Machine-learning estimates, not calculations

α-Al2O3, Si_Al substitutional defect paired with the S_O substitutional defect at nearest-neighbour distance by estimated HSE06 => reaction energy gain for S_O(0) + Si_Al(-2) → S_O–Si_Al(-2) 1.01 eV
rhombohedral LaAlO3, As interstitial carrying total charge -1 by surrogate r2SCAN => energy barrier for diffusion (excluding formation) 0.99 eV
wurtzite GaN, complex of Ca substituting for Ga and Sb at a Ga site by estimated HSE06 => binding energy (positive if they attract) (between neutral defects) 3.64 eV
hafnon, HfSiO4, Sc occupying one Si site paired with the La_Hf substitutional defect at nearest-neighbour distance by estimated HSE06 => energy gain upon La_Hf(0) + Sc_Si(0) → La_Hf–Sc_Si(0) 0.36 eV
bulk 2H-MoS2, Ti on the Mo sublattice and one O atom in an interstitial position on neighbouring sites by surrogate HSE06 => stabilization energy of the pair in Ti_Mo(-1) + O_i(0) → Ti_Mo–O_i(-1) 0.28 eV
2H-WS2, first-neighbour pair formed by a single Mo atom replacing W and substitutional Ta on the W site by ML-HSE06 => pair binding energy for a Fermi level at the conduction band's bottom -0.16 eV
β-Ga2O3, P_O-Zn_Ga complex by estimated HSE06 (remark: shallow levels aren't counted) => thermodynamic charge transition level (+2/0) from the valence band 2.36 eV
zinc-blende SiGe (F-43m), B_Si substitution next to P on the Ge site, an ordered alloy by surrogate HSE06 => energy gain upon B_Si(-1) + P_Ge(+1) → B_Si–P_Ge(0) 0.3 eV
wurtzite AlN (P63mc), nearest-neighbour pair of one O atom in an interstitial position and the Zn-on-Al substitution by surrogate HSE06 (remark: shallow levels aren't counted) => thermodynamic 0/-1 level above the valence band 1.35 eV
hexagonal La2O3, complex of C occupying one La site and the Zn-on-La substitution at nearest-neighbour separation by ML-HSE06 => defect-pair binding energy for C_La(-4) + Zn_La(-1) → C_La–Zn_La(-5) 0.19 eV
zinc-blende GaAs, O_As substitutional defect next to N at an interstitial site by surrogate HSE06 => neutral-state association energy 2.08 eV
monoclinic HfO2, empty O lattice site immediately neighbouring one Mn atom in an interstitial position by surrogate HSE06 (remark: shallow levels aren't counted) => transition level above valence band (+4/+3) 1.98 eV
zinc-blende BAs, interstitial O atom [-2] by estimated r2SCAN => migration enthalpy 1.82 eV
m-ZrO2, complex of C at an O site and a Cu atom at an interstitial site by ML-HSE06 => binding energy (positive if they attract) (between neutral defects) 3.27 eV
3C-SiC, Ge_Si-Fe_i pair by ML-estimated HSE06 => binding energy of the neutral pair -0.05 eV
YF3 (Pnma), +2 state of mobile interstitial Cd, orthorhombic by surrogate HSE06 => diffusion barrier 1.44 eV
sinoite (Si2N2O), Al_Si-Ge_Si complex by ML-predicted HSE06 => reaction energy gain for Al_Si(-1) + Ge_Si(-2) → Al_Si–Ge_Si(-3) -1.05 eV
rock-salt MgO, +3 state of Cl in interstitial configuration by estimated r2SCAN => migration barrier 1.43 eV
diamond cubic silicon (Fd-3m, No. 227), defect pair of a vanadium interstitial and a substitutional B atom by ML-hybrid DFT (HSE06) (remark: shallow levels aren't counted) => transition level above valence band (+1/0) 0.83 eV
InGaAs2, B on interstitial sites carrying total charge -1, ordered zinc-blende by estimated r2SCAN => activation energy for migration 0.97 eV
α-quartz SiO2, interstitial Li paired with an extra, interstitial O atom by ML-predicted HSE06 (remark: shallow levels aren't counted) => 0/-1 level, VBM-referenced 3.18 eV
Hf0.5Zr0.5O2 in hafnia's polar orthorhombic form, with Hf and Zr in alternate (001) planes, S_O substitutional defect paired with the Sb-on-Zr substitution at nearest-neighbour distance by ML-HSE06 (remark: shallow levels aren't counted) => transition level above valence band (+5/+3) 1.35 eV
C (Fd-3m), Sn substitutional complexed with a vanadium substitutional by ML-predicted HSE06 (remark: shallow levels aren't counted) => charge-state transition level (0/1-) referenced to the VBM 3.68 eV
zircon, ZrSiO4, P-on-Si substitution as a nearest neighbour of an interstitial C atom by ML-predicted HSE06 (remark: shallow levels aren't counted) => (0/-1) level measured from the valence band maximum 4.15 eV